Crystal  Symmetry  Case  Theory  Median free path (heat carriers) [nm]
GeVSbBr6  P42nm  at 300 K  ML-r²SCAN+U  8.1
cesium thallium oxide CsTlO2  R-3m  T/K = 300  ML-r²SCAN+U  8.3
InAgGeS4  I-4  T/K = 300  ML-r2SCAN  53
SbInO3  R-3  T/K = 300  ML-r2SCAN  119
strontium titanium scandium oxide Sr3Ti2Sc6O16  P-1  T/K = 300  ML-r2SCAN  37
silver tantalum fluoride AgTaF6  P42/mcm  T/K = 300  ML-r2SCAN  2.05
Fr3MgMn2I9  P21  at 300 K  ML-r²SCAN+U+rVV10  8.5
lanthanum manganese indium sulfide La3MnInS7  P63  T/K = 300  ML-r2SCAN  41
yttrium thulium molybdenum oxide Y3TmMoO9  Fdd2  T/K = 300  ML-r2SCAN  14.9
sodium potassium cerium sulfide NaKCe2S4  Cm  T/K = 300  ML-r²SCAN+rVV10  23.7
Ca3BO7V  Cm  T/K = 300  ML-r2SCAN  7.6
AlN9  R-3m  T/K = 300  ML-r2SCAN  7.5